SrLa12Rh4Au [P42/mmc] was studied in ML-r²SCAN+rVV10, where its reflectance at 450 nm equals 49.6 %.
orthorhombic Pd1 Pt2 Si1 [Cmcm] was studied in ML-r2SCAN, where its reflectance at 450 nm equals 50.3 %.
orthorhombic Ni1 Pd1 Si1 [Immm] was studied in ML-r2SCAN, where its reflectance at 450 nm equals 47.8 %.
Within ML-r2SCAN, tetragonal Cu1 Rh2 Ta1 [P4/mmm] is found to have a reflectance at 450 nm of 62.4 %.